Estimates, from a fitted model

Columns: ML-estimated direct gap E_g^d [eV]; ML-estimated shear modulus [GPa]
Ba2NaZrP3 is 0.94 26
BiS0.69Se0.31I is 1.47 12
Na3NbSe4 is 2.15 8
Ge0.56Sn0.44Sb4Te7 is 0.30 18
V2FeO6 is 1.77 38
LaCuBiS4 is 1.46 27
Ca6Yb4MnTe2O12 is 1.85 44
Rb2AgBi(IBr2)2 is 2.45 8
AgYb0.8Sn0.2O2 is 2.41 39
Fe(ClO3)3 (P63, hexagonal) is 3.12 13
KSb3Se5 (P21/c, monoclinic) is 1.40 11
Zn3SbN is 0.76 35
GeS0.36Se0.64 is 1.32 21
(CH3AgH3)3Bi2Br9 is 2.89 5.6
Ag0.65Bi0.45Cl0.1I1.9 (R-3m) is 1.87 7.2
NaIn5HgSe9 is 1.52 14
Sc0.9Y0.1N is 1.72 160
SrGdAgSe3 is 2.33 26
GaN0.36As0.64 is 1.42 61
Tl2In2TeS3 is 1.94 14
Ba0.96Cd0.04Se is 3.31 22
CuGa0.16Al0.84O2 is 3.85 80
Eu3Ag2Si2S8 is 2.41 22
Bi3SbSn2Se8 is 0.56 20